Estimated by a model fitted to DFT

surrogate DFT-HSE06 run on HfSiO4 (hafnium(IV) silicate) [I4_1/amd, No. 141], C interstitial paired with Sc on the Hf site (remark: shallow levels aren't counted) finished: (3+/+) defect level above the top of the valence band = 3.16 eV
ML-predicted DFT-HSE06 run on cubic diamond (carbon), Co interstitial paired with Cu on a lattice site (remark: shallow levels aren't counted) finished: (-/2-) defect level above the top of the valence band = 4.1 eV
ML-DFT-HSE06 run on cubic yttrium sesquioxide, H interstitial paired with a Fe interstitial (remark: shallow levels aren't counted) finished: (2+/+) defect level above the top of the valence band = 3.01 eV
ML-DFT-HSE06 run on β-gallium sesquioxide, Cl on the O site paired with As on the Ga site finished: binding energy (As_Ga⁰ + Cl_O⁺ -> (As_Ga-Cl_O)⁺, isolated defects minus complex) = 0.22 eV
estimated DFT-r2SCAN run on Cu (copper), vacancy-assisted diffusion of substitutional vanadium on Cu sites finished: migration barrier = 0.73 eV
ML-predicted DFT-r2SCAN run on Sc2O3 (scandium sesquioxide) [Ia-3, No. 206], vacancy-assisted diffusion of substitutional Be on Sc sites, bixbyite, q=-4 finished: migration barrier = 2.02 eV
ML-predicted DFT-HSE06 run on bixbyite In2O3 [Ia-3], Ca on In's site next to Ti on In's site finished: binding energy (Ca_In⁰ + Ti_In⁺ -> (Ca_In-Ti_In)⁺, isolated defects minus complex) = 0.33 eV
ML-estimated DFT-HSE06 run on ferroelectric orthorhombic hafnium(IV) oxide, Hf monovacancy paired with Re on the Hf site (remark: shallow levels aren't counted) finished: (6-/7-) defect level above the top of the valence band = 5.6 eV
ML-DFT-HSE06 run on cubic zinc monosulfide, Nb on the Zn site paired with Ge on the Zn site (remark: shallow levels aren't counted) finished: (3+/+) defect level below the bottom of the conduction band = 2.1 eV
ML-predicted DFT-r2SCAN run on TiO2 (titanium(IV) oxide) [P4_2/mnm, No. 136], Al diffusing interstitially, rutile, q=+1 finished: migration barrier = 1.06 eV
ML-estimated DFT-HSE06 run on wurtzite beryllium monoxide, Cl on the O site paired with Br on the O site finished: binding energy (Br_O⁺ + Cl_O⁺ -> (Br_O-Cl_O)²⁺, isolated defects minus complex) = -0.34 eV
estimated DFT-HSE06 run on α-tin(II) oxide [P4/nmm, No. 129], Mn interstitial paired with Ge on the Sn site finished: binding energy (Ge_Sn⁰ + Mn_i²⁺ -> (Ge_Sn-Mn_i)²⁺, isolated defects minus complex) = 0.25 eV